Machine-learning estimates, not calculations

We ran ML-estimated HSE06 hybrid DFT on a complex of arsenic replacing oxygen and chlorine replacing oxygen (As_O–Cl_O) in monoclinic zirconia [P2_1/c] and found that its binding energy (positive if they attract) (As_O(+3) + Cl_O(+1) → As_O–Cl_O(+4)) is 0.3 eV. We ran surrogate HSE06 hybrid DFT on Se on O's site next to W on La's site in hexagonal La2O3 [P-3m1] and found that its binding energy (positive if they attract) (Se_O(0) + W_La(-1) → Se_O–W_La(-1)) is 1.28 eV.